Calculated results with some random noise added

Calculations on the Zr_Sc–V_Sc center in cubic Sc2O3 (space group Ia-3) with approximate hybrid DFT (HSE06) (remark: the host may rearrange around Zr_Sc–v_Sc(+2); the host may rearrange around v_Sc(+1)) yield an Eb for Zr_Sc^{•} + V_Sc^{•} → (Zr_Sc-V_Sc)^{••} (positive = bound) of -0.13 eV.
Calculations on the Se_As–H_i center in GaAs with approximate hybrid DFT (HSE06) yield an Eb for Se_As^{•} + H_i^{•} → (Se_As-H_i)^{••} (positive = bound) of -0.14 eV.
With approximate hybrid DFT (HSE06), we obtain for interstitial Co diffusion in θ-Al2O3 (space group C2/m) (neutral charge state, unpaired electrons: 1) an energy barrier for migration along [0 1 0] of 0.03 eV.
Calculations on La-vacancy-assisted migration of La-site Ge in hexagonal La2O3 (space group P-3m1) (2- charge state) with approximate DFT (r2SCAN) (remark: The lowest form's or the saddle's largest moves, in the smaller cell and then in HSE06, add up to over 0.8 Å, so HSE06's value is less sure) yield a (0 0 1) in-plane migration barrier of 1.51 eV.
With approximate hybrid DFT (HSE06), we obtain for the S_O–Si_Zn center in ZnO an Eb for Fermi level in the middle of the gap (positive = bound) of -0.84 eV.
With approximate hybrid DFT (HSE06), we obtain for the Bi_Si–Si_i center in Si an Eb for Bi_Si^{•} + Si_i^{×} → (Bi_Si-Si_i)^{•} (positive = bound) of 0.05 eV.
With approximate hybrid DFT (HSE06), we obtain for the B_Be–V_Be center in wurtzite BeO an Eb for B_Be^{•} + V_Be′ → (B_Be-V_Be)^{×} (positive = bound) of 1.26 eV.
With approximate hybrid DFT (HSE06), we obtain for the Mg_Hf–Sc_Hf center in HfO2 (space group Pca21) (remark: the host may rearrange around Mg_Hf(0)) an Eb for neutral defects (positive = bound) of 0.69 eV.
Calculations on the Al_Hf–La_Hf center in HfZrO4 (space group Pc) (an ordered alloy) with approximate hybrid DFT (HSE06) (remark: the host may rearrange around Al_Hf–La_Hf(+1); the host may rearrange around Al_Hf–La_Hf(0)) yield a (+/0) level's depth below the conduction band minimum of 4.53 eV.
Calculations on Mg on Zn's site next to interstitial O in InGaZnO4 (space group P2/m) (an ordered alloy) with approximate hybrid DFT (HSE06) yield a (+/0) level's depth below the conduction band minimum of 2.29 eV.
Calculations on the P_Si–V_Si center in zircon-type HfSiO4 with approximate hybrid DFT (HSE06) (remark: P_Si–v_Si(-3) may not be converged; P_Si–v_Si(-5) has rearranged away from the named sites; P_Si–v_Si(-5) may not be converged; P_Si–v_Si can rearrange into a lower defect) yield a (3-/5-) level relative to the valence band maximum of 7.3 eV.
Calculations on P on Si's site next to a vacancy of O in α-quartz SiO2 (space group P3221) with approximate hybrid DFT (HSE06) (remark: P_Si–v_O(+3) may not be converged) yield an Eb for P_Si^{•} + V_O^{••} → (P_Si-V_O)^{•••} (positive = bound) of -2.53 eV.